Estimated by a model fitted to DFT

Calculations on hexagonal Mg(0001) deposited on hexagonal BaNiO3(10-10) with ML-predicted r²SCAN+rVV10 (remark: this method failed a lab check: work of separation) yield a work of interfacial separation of 2.3 J/m2.

With ML-predicted r²SCAN+rVV10, we obtain for TaN(10-10) [P-62m] deposited on α-BaCu2Se2(001) (remark: this method failed a lab check: work of separation) a work of interfacial separation of 2.6 J/m2.

Calculations on orthorhombic Sr2Sn(100) deposited on vacancy-ordered double perovskite Cs2ZrCl6(100) with ML-predicted r²SCAN+rVV10 yield a work of interfacial separation of 0.3 J/m2.

With ML-predicted r²SCAN+rVV10, we obtain for I4/mcm Hf2Si(001) on P4/mmm Ba2Nb5O9(001) a work of interfacial separation of 2.9 J/m2.

With ML-predicted r²SCAN+rVV10, we obtain for cubic LaH2(111) deposited on orthorhombic NaAlF4(010) (remark: this method failed a lab check: work of separation) a work of interfacial separation of 0.4 J/m2.

Calculations on hexagonal NbAu2(10-11) deposited on cubic ScAuSn(110) with ML-predicted r²SCAN+rVV10 (remark: this method failed a lab check: work of separation) yield a work of interfacial separation of 2.9 J/m2.

Calculations on cubic LaPd3(100) deposited on orthorhombic LaAsTe(101) with ML-predicted r²SCAN+rVV10 (remark: this method failed a lab check: work of separation) yield a work of interfacial separation of 1.8 J/m2.

Calculations on face-centered cubic Pt(111) deposited on tetragonal Pt2Si(100) with ML-predicted r²SCAN+rVV10 yield a work of interfacial separation of 3.6 J/m2.

With ML-predicted r²SCAN+rVV10, we obtain for Fm-3m Cs2GeF6(110) on P4/nmm AcOBr(001) a work of interfacial separation of 0.3 J/m2.

With ML-predicted r²SCAN+rVV10, we obtain for tetragonal Nb5Te4(110) deposited on trigonal Li2CeP2(0001) (remark: this method failed a lab check: work of separation) a work of interfacial separation of 0.4 J/m2.

With ML-predicted r²SCAN+rVV10, we obtain for cubic Ge(110) deposited on tetragonal Sr3Ti2O7(001) a work of interfacial separation of 0.8 J/m2.

With ML-predicted r²SCAN+rVV10, we obtain for InSe(0001) [P-6m2] deposited on orthorhombic Pb3O4(100) a work of interfacial separation of 0.3 J/m2.

Calculations on Pm-3m ZrRu(100) on Fm-3m TaC(100) with ML-predicted r²SCAN+rVV10 yield a work of interfacial separation of 5.2 J/m2.

With ML-predicted r²SCAN+rVV10, we obtain for δ-TaNi3(001) deposited on cubic CoSi2(111) a work of interfacial separation of 4 J/m2.

Calculations on orthorhombic Pd3Te2(010) deposited on cubic Si(110) with ML-predicted r²SCAN+rVV10 (remark: this method failed a lab check: work of separation) yield a work of interfacial separation of 2.1 J/m2.

With ML-predicted r²SCAN+rVV10, we obtain for hexagonal YGa2(0001) deposited on face-centered cubic Pt(111) a work of interfacial separation of 4.5 J/m2.

Calculations on the Tl(0001)–GaN(11−20) (wurtzite structure) interface with ML-predicted r²SCAN+rVV10 (remark: this method failed its lab check) yield a work of separation (WoS) of 0.8 J/m2.

Calculations on cubic ScB12(110) deposited on orthorhombic Sr2SnS4(100) with ML-predicted r²SCAN+rVV10 (remark: this method failed a lab check: work of separation) yield a work of interfacial separation of 1.2 J/m2.

With ML-predicted r²SCAN+rVV10, we obtain for hexagonal Ti3Se4(10-10) deposited on face-centered cubic Pt(111) a work of interfacial separation of 2.4 J/m2.

With ML-predicted r²SCAN+rVV10, we obtain for ζ-Fe2N-type V2C(110) deposited on layered hexagonal MgMoN2(0001) (remark: this method failed a lab check: work of separation) a work of interfacial separation of 2.5 J/m2.

With ML-predicted r²SCAN+rVV10, we obtain for 3C-Ag(111) deposited on tetragonal Ta2Si(112) a work of interfacial separation of 2.6 J/m2.

With ML-predicted r²SCAN+rVV10, we obtain for tetragonal Ni3P(100) deposited on tetragonal SrGa4(103) a work of interfacial separation of 2.4 J/m2.

With ML-predicted r²SCAN+rVV10, we obtain for β-Mn-type Mo3Al2C(100) deposited on hexagonal Hf2S(10-12) a work of interfacial separation of 3.9 J/m2.

With ML-predicted r²SCAN+rVV10, we obtain for tetragonal CaHCl(001) deposited on orthorhombic Bi2GeO5(100) a work of interfacial separation of 0.6 J/m2.